Output of a DFT surrogate for known or invented materials (not first-principles results).

With ML-r2SCAN+rVV10, we obtain for Fm-3m YN(100) on R-3m SrSn2As2(0001) a shortest distance across of 3.05 Å.
With ML-r2SCAN+rVV10, we obtain for the CsPbF₃(100)/GeS(001) interface a shortest distance across of 2.77 Å.
With ML-r2SCAN+rVV10, we obtain for the α-W(110)/orthorhombic As(010) interface a shortest distance across of 2.47 Å.
Calculations on the cubic ZnS(100)/SnO₂(100) interface with ML-r2SCAN+rVV10 yield a shortest distance across of 1.97 Å.
With ML-r2SCAN+rVV10, we obtain for I4/m Ti5Se4(100) on Fm-3m KCl(110) a shortest distance across of 2.58 Å.
Calculations on the Al(100)/AlO₂H(100) interface with ML-r2SCAN+rVV10 yield a shortest distance across of 2.48 Å.
Calculations on the V₃Sb(100)/Lu₂Zr₂O₇(100) (Fd3̄m) interface with ML-r2SCAN+rVV10 yield a shortest distance across of 1.87 Å.
With ML-r2SCAN+rVV10, we obtain for I-42d AgInSe2(110) on P-4m2 AlGaAs2(112) [zincblende (110)] a shortest distance across of 2.38 Å.
With ML-r2SCAN+rVV10, we obtain for the YZn(100)/Hf₃Al₃C₅(0001) interface a shortest distance across of 2.59 Å.
Calculations on C2/c SnNb2O6(100) on I-4 ZnIn2Te4(100) with ML-r2SCAN+rVV10 yield a shortest distance across of 3.31 Å.
Calculations on the Zr(0001)/Ba₂MgWO₆(110) interface, coincidence cell 2 with ML-r2SCAN+rVV10 yield a shortest distance across of 2.09 Å.
Calculations on the CsGeI₃(112̄0)/La₄Ti₃O₁₂(011̄2) interface with ML-r2SCAN+rVV10 yield a shortest distance across of 2.54 Å.
With ML-r2SCAN+rVV10, we obtain for the V₅Si₃(100)/Ba₃As₂O₈(011̄2) interface a shortest distance across of 1.95 Å.
With ML-r2SCAN+rVV10, we obtain for the NdOBr(001)/BaS(100) interface a shortest distance across of 3.48 Å.
With ML-r2SCAN+rVV10, we obtain for the V₈N(100)/Ag(100) interface, coincidence cell 3 a shortest distance across of 2.59 Å.
Calculations on the LiPd(101̄1)/LaAsS(110) (Cmce) interface with ML-r2SCAN+rVV10 yield a shortest distance across of 2.25 Å.